1. trigonal CaCd₂As₂(101̄1) covered by tetragonal InGaAs₂(100) [zincblende (110)]: ML-r²SCAN+rVV10 with HSE06 band edges valence band offset E_v(InGaAs₂) − E_v(CaCd₂As₂) -0.2 eV
2. YScNi₂Ga₂ (space group P3̄m1): ML-r2SCAN bulk elastic modulus 102 GPa
3. YCu11Si (space group C2/m): ML-r2SCAN E_f -0.1 eV per atom
4. TiCuSn₂Se₃S₄ (space group Imma): ML-r2SCAN bulk elastic modulus 54 GPa
5. monolayer ZrNCl on VSe2: ML-r²SCAN+rVV10 work of separation without relaxation 0.2 J/m²
6. KEuCo₄Mo₃P₁₀ (space group P4/nmm): ML-HSE06 estimated band gap 0.0 eV
7. melt-quenched amorphous Ni–Co–B (83 at.% Ni, 8 at.% Co and 9 at.% B): ML-r2SCAN (remark: a learned potential made the glass) ΔE_form 0.1 eV per atom
8. HfNi2Si2 on β-Ga2O3(100): ML-r²SCAN with HSE06 band edges (remark: this method failed a lab check) Schottky barrier Φ_n 0.1 eV
9. Ba₄MnSbO₈ (space group Cmmm): ML-HSE06 estimated band gap 2.7 eV
10. niobium(110)/spinel-structured magnesium gallate (001) stack: ML-r²SCAN+rVV10 with HSE06 band edges Schottky barrier Φ_n 0.8 eV
11. Ra₂SiS₄ (space group Pnma): ML-r²SCAN+D4 bulk elastic modulus 38 GPa
12. Ra4SmAmSc2O12 (space group Pnna): ML-HSE06 (remark: 4f levels left out) estimated band gap 2.7 eV